Estimates, from a fitted model

# ML-estimated Young modulus [gigapascals]
Co3Tb2O6 = 160
TaTi = 80
Lu3AlO6 = 210
Ba3Hf2S7 = 80
CrRh2O6 = 170
BaNiSb = 61
GeC1.017B0.0135S0.0015 = 350
TiZrWC3 = 470
SrLa2PtO5 = 140
SrCrFeSn12As11 = 73
Cr2Si = 300
Rb0.97Li0.03 = 2.0
ZrGe0.364C0.546 = 260
HfMg = 90
Sr2SnTe4 = 32
Sc2Ge [P4/nmm] = 140
Ho2BaAl2O7 = 240
Cr0.94Fe0.06 = 280
K3La7Si2O16 = 110
N0.6Ti0.4C0.97 = 260
In5SiB2 = 68
Sm2Co1.93Cd0.95Pt0.05 = 75
SbS = 37
Ti0.81Al0.19N = 460